Estimates for ideal, clean interfaces

1. MoP (10-11) (P-6m2) on a LaMg₂ (110) (Fd-3m) substrate: ML-estimated r2SCAN+rVV10 work of separation 2.93 J/m²
2. W₂B (101) (I4/mcm) on a GaAs (100) (F-43m) substrate: ML-estimated r2SCAN+rVV10 (remark: this method failed a lab check: work of separation) work of separation 2.66 J/m²
3. F-43m ZnS(110) on Pnma Bi2S3(100): ML-estimated r2SCAN+rVV10 work of separation 0.41 J/m²
4. Ca (110) (Fm-3m) on a BaGeO₃ (001) (P2₁2₁2₁) substrate: ML-estimated r2SCAN+rVV10 (remark: this method failed a lab check: work of separation) work of separation 1.02 J/m²
5. P-6m2 WC(10-10) on P63/mmc ZrNi3(10-10): ML-estimated r2SCAN+rVV10 work of separation 4.95 J/m²
6. Cs (100) (Im-3m) on a PbF₂ (110) (Fm-3m) substrate: ML-estimated r2SCAN+rVV10 (remark: this method failed a lab check: work of separation) work of separation 0.4 J/m²
7. C (0001) (P6₃/mmc) on an YSi₂ (10-11) (P6/mmm) substrate: ML-estimated r2SCAN+rVV10 work of separation 0.22 J/m²
8. NiSi₂ (111) (Fm-3m) on a SnO₂ (100) (P4₂/mnm) substrate: ML-estimated r2SCAN+rVV10 (remark: this method failed a lab check: work of separation) work of separation 1.81 J/m²
9. Fm-3m KBr(100) on I23 Bi12SiO20(100): ML-estimated r2SCAN+rVV10 work of separation 0.4 J/m²
10. I4/mcm Fe2B(001) on P63/mmc Er(0001): ML-estimated r2SCAN+rVV10 work of separation 4.06 J/m²
11. Cs (100) (Im-3m) on a FePt (100) (P4/mmm) substrate: ML-estimated r2SCAN+rVV10 work of separation 1.48 J/m²
12. Rb₂Se (111) (Fm-3m) on a Ge₂Sb₂Te₅ (0001) (P-3m1) substrate: ML-estimated r2SCAN+rVV10 work of separation 0.2 J/m²
13. Co₂MnSi (110) (Fm-3m) on a NiSb (0001) (P6₃/mmc) substrate: ML-estimated r2SCAN+rVV10 work of separation 3.36 J/m²
14. Cr (110) (Im-3m) on a Mg₂V₂O₇ (010) (P-1) substrate: ML-estimated r2SCAN+rVV10 (remark: this method failed a lab check: work of separation) work of separation 2.46 J/m²
15. Cr₃C₂ (001) (Pnma) on a LaAlO₃ (100) (Pm-3m) substrate: ML-estimated r2SCAN+rVV10 (remark: this method failed a lab check: work of separation) work of separation 2.3 J/m²
16. Ti₂AlC (0001) (P6₃/mmc) on a PdSi (101) (Pnma) substrate: ML-estimated r2SCAN+rVV10 work of separation 4.02 J/m²